- amorphous Zr54W17B12Mo17: ML-DFT-r2SCAN (remark: a learned potential made the glass; the modulus is about 15% above a fully relaxed glass's) modulus of elasticity 101 GPa
- amorphous 48.8In<sub>2</sub>O<sub>3</sub>·23.3ZrO<sub>2</sub>·21.7SiO<sub>2</sub>·6.2Al<sub>2</sub>O<sub>3</sub>: ML-r2SCAN+rVV10 (remark: a learned potential made the glass) modulus of elasticity 106 GPa
- amorphous 51.2SiO<sub>2</sub>·16.3Ta<sub>2</sub>O<sub>5</sub>·19.8HfO<sub>2</sub>·12.8GeO<sub>2</sub>: ML-r2SCAN+rVV10 (remark: a learned potential made the glass) modulus of elasticity 72 GPa
- amorphous 41.8Ta<sub>2</sub>O<sub>5</sub>·58.2CaO: ML-r2SCAN+rVV10 (remark: a learned potential made the glass) modulus of elasticity 82 GPa